Machine-learning estimates, not calculations

zinc-blende AlAs (F-43m), P_Al-Mn_i pair
functional: ML-HSE06
remark: shallow levels aren't counted
thermodynamic charge transition level (+1/0) from the valence band: 1.61 eV

4H-SiC, complex of Be at a site normally held by Si and the N_i defect at nearest-neighbour separation
functional: estimated HSE06
remark: shallow levels aren't counted
ε(+1/0) referenced to the valence band edge: 0.78 eV

monoclinic HfO2 (P21/c), Sn-on-Hf substitution immediately neighbouring one C atom in place of a host Hf atom
functional: ML-predicted HSE06
remark: shallow levels aren't counted
+3/+2 ionization level above the VBM: 0.3 eV

α-Al2O3, Ni on Al's site next to Zn on Al's site
functional: ML-HSE06
remark: shallow levels aren't counted
E(-2/-3) − E_VBM: 7.17 eV